Compound	Space group	System	Method	Remark	Result
film of Ta on β-Ga2O3(001)	-	-	ML-r2SCAN with HSE06 band edges	this method failed a lab check	electron barrier 0.0 eV
HfTh3Zr12O32 (112) surface	P21	from the bulk band edges	ML-HSE06	-	ionization energy 7.7 eV
Mg4NiO4(OH)2	R-3m	Ni self-interstitial, growth conditions giving the lowest defect formation energy	ML-r2SCAN with HSE06 band edges	further charges may be stable	formation energy with Fermi level in mid gap 4.5 eV
CoMg2	P6/mmm	-	ML-r²SCAN	-	mean linear thermal expansion at 300 K 15 ppm/K